amorphous (Ta2O5)0.242(TiO2)0.472(WO3)0.286 by ML-r2SCAN+rVV10 (remark: a learned potential made the glass) -> density 5.93 g/cm³
CuNb6Ti3 (space group P-31c) by ML-r²SCAN (remark: without LO-TO splitting) -> top optical phonon 276 cm-1